Output of a DFT surrogate for materials that may not exist:

Calculations on the junction between Ge and In₀.₆₂₅Ga₀.₃₇₅As₀.₅P₀.₅ (substrate: GaAs(001)) with ML-HSE06+SOC (remark: this method failed a lab check) yield an Ev(first layer) - Ev(second layer) of 0.59 eV.
With ML-HSE06+SOC, we obtain for the junction between InAsP (56.25% P) and SiGe (87.5% Ge) (substrate: InP(001)) (remark: this method failed a lab check) an Ev(first layer) - Ev(second layer) of -0.70 eV.